ZrS3 (P21/m), C on S's site by ML-r2SCAN+rVV10 with HSE06 band edges (remark: further charges may be stable) → (-/0) level relative to the valence band maximum 1.58 eV
B₂BeTi (P3̄m1) by ML-r²SCAN → intrinsic resistivity at 300 K 10.2 μΩ cm